Students should remember that YAs$_3$ has an ML-estimated elastic constant C11 of 101 GPa.